1. CsNbB2C14 [Amm2]: ML-GGA-PBEsol elastic shear modulus 64 GPa
2. Nb₄Ag₂O₁₁ [R3c]: ML-r²SCAN average linear thermal expansion coefficient at room temperature 7.9 ppm/°C